Properties predicted by machine learning for materials that may not exist:

Compound; Functional; Work of adhesion W_adh for rigid separation [J/m2]
1L-arsenene supported on Cu3Au(111); ML-r2SCAN+rVV10; 1.07
1L-Bi2Te3 supported on AuIn2(111); ML-r2SCAN+rVV10; 0.49
1L-TiS3 supported on Hf(0001); ML-r2SCAN+rVV10; 6.54
1L-SnS supported on Ir(111); ML-r2SCAN+rVV10; 1.86
1L-BiOI supported on TaC(100); ML-r2SCAN+rVV10; 0.48
monolayer HfSe2 on IrTe2; ML-r2SCAN+rVV10; 0.28
1L-SnO supported on Pd(100); ML-r2SCAN+rVV10; 2.52
monolayer ZrNCl on AuIn2(111); ML-r2SCAN+rVV10; 0.29
1L-phosphorene supported on Fe(110); ML-r2SCAN+rVV10; 3.87
1L-GaS supported on HfN(100); ML-r2SCAN+rVV10; 1.91
1L-h-BN supported on Ir(100); ML-r2SCAN+rVV10; 0.50
monolayer MoSSe (S side down) on Au(100); ML-r2SCAN+rVV10; 0.76
1L-MoSe2 supported on VS2; ML-r2SCAN+rVV10; 0.35
1L-BiOBr supported on Bi(01-12); ML-r2SCAN+rVV10; 0.25
1L-MoS2 supported on Pd(111); ML-r2SCAN+rVV10; 1.46
monolayer HfSe2 on NbS2; ML-r2SCAN+rVV10; 0.27
1L-SnS supported on Mo(100); ML-r2SCAN+rVV10; 4.57
1L-h-BN supported on Ga(010); ML-r2SCAN+rVV10; 0.22
monolayer GeSe on graphite; ML-r2SCAN+rVV10; 0.37
1L-WSe2 supported on NbSe2; ML-r2SCAN+rVV10; 0.32
1L-WSi2N4 supported on CoSi2(110); ML-r2SCAN+rVV10; 0.35
1L-WSSe (Se side down) supported on Nb2CS2; ML-r2SCAN+rVV10; 0.36
monolayer ZrS2 on Ni(100); ML-r2SCAN+rVV10; 2.08
1L-ZrSe2 supported on Cu(110); ML-r2SCAN+rVV10; 1.13